Estimated by a model fitted to DFT

Fdd2 PtF4(010) on Fm-3m Li2Te(111); surrogate r2SCAN+rVV10; work of separation W_sep 1.58 J/m2
Mo2C(111) (Pbcn) grown on Y2GeO5(110) (C2/c); surrogate r2SCAN+rVV10 (remark: this method failed a lab check: work of separation); work of separation W_sep 2.14 J/m2
YPt3(100) (Pm-3m) grown on Na4OI2(001) (I4/mmm); surrogate r2SCAN+rVV10 (remark: this method failed a lab check: work of separation); work of separation W_sep 0.78 J/m2
I41/amd HfSiO4(101) on F-43m CdTe(110); surrogate r2SCAN+rVV10; work of separation W_sep 0.47 J/m2
YMg(100) (Pm-3m) grown on YNiSb(110) (F-43m); surrogate r2SCAN+rVV10 (remark: this method failed a lab check: work of separation); work of separation W_sep 2.22 J/m2
TiN(100) (Fm-3m) grown on TaB(001) (Cmcm); surrogate r2SCAN+rVV10; work of separation W_sep 3.22 J/m2
BaPbO3(121) (Imma) grown on SrZrO3(010) (Pnma); surrogate r2SCAN+rVV10; work of separation W_sep 1.36 J/m2
RbF(100) (Fm-3m) grown on InGaSb2(001) (P-4m2) [zincblende (100)]; surrogate r2SCAN+rVV10; work of separation W_sep 0.41 J/m2
Ti5Si4(101) (P41212) grown on Na2S(110) (Fm-3m); surrogate r2SCAN+rVV10 (remark: this method failed a lab check: work of separation); work of separation W_sep 1.01 J/m2
MgSiN2(010) (Pna21) grown on ZrS3(001) (P21/m); surrogate r2SCAN+rVV10; work of separation W_sep 0.37 J/m2
MgMoN2(10-10) (P63/mmc) grown on InVO4(011) (Cmcm); surrogate r2SCAN+rVV10; work of separation W_sep 1.59 J/m2
Sn(100) on RuO2(101) (rutile structure); surrogate r2SCAN+rVV10 (remark: this method has passed no lab check, and failed one on pairs that react); work of separation W_sep 1.47 J/m2
ZrW2(110) (Fd-3m) grown on RbI(110) (Fm-3m); surrogate r2SCAN+rVV10 (remark: this method failed a lab check: work of separation); work of separation W_sep 0.74 J/m2
MgB2(10-11) (P6/mmm) grown on TiH2(101) (I4/mmm); surrogate r2SCAN+rVV10; work of separation W_sep 2.3 J/m2
P6/mmm VB2(10-12) on P63/mmc Co(0001); surrogate r2SCAN+rVV10; work of separation W_sep 4.2 J/m2
I4/mmm TaNi2(001) on P63mc CdS(11-20); surrogate r2SCAN+rVV10 (remark: this method failed a lab check: work of separation); work of separation W_sep 2.09 J/m2
P63/mmc Zr3Al3C5(0001) on Fddd RuAl2(111); surrogate r2SCAN+rVV10 (remark: this method failed a lab check: work of separation); work of separation W_sep 2.5 J/m2
C2/m Pt3Si(10-1) on Immm CsO(010); surrogate r2SCAN+rVV10 (remark: this method failed a lab check: work of separation); work of separation W_sep 1.23 J/m2
Li(110) on MoSi2(101) (molybdenum disilicide structure); surrogate r2SCAN+rVV10 (remark: this method has passed no lab check, and failed one on pairs that react); work of separation W_sep 2.31 J/m2
LaSe(100) (Fm-3m) grown on CrO2(100) (P42/mnm); surrogate r2SCAN+rVV10; work of separation W_sep 2.87 J/m2
Cmc21 Zn2PN3(100) on P63/mmc WS2(0001); surrogate r2SCAN+rVV10; work of separation W_sep 0.44 J/m2
P4/mmm NbIr(101) on P6/mmm HfB2(0001); surrogate r2SCAN+rVV10; work of separation W_sep 5.42 J/m2
CuAlTe2(110) (I-42d) grown on ZnIn2Te4(100) (I-4); surrogate r2SCAN+rVV10; work of separation W_sep 0.24 J/m2
TbAs(100) (Fm-3m) grown on WSi2(110) (I4/mmm); surrogate r2SCAN+rVV10; work of separation W_sep 1.89 J/m2